Estimated by a model fitted to DFT

monoclinic HfO2, complex of B in place of one Hf atom and substitutional K on the Hf sublattice | surrogate HSE06 | energy gain upon B_Hf(-1) + K_Hf(-1) → B_Hf–K_Hf(-2): 2.01 eV
α-GaN, Li_Ga-O_i complex | ML-estimated HSE06 | neutral complex dissociation energy: 2.05 eV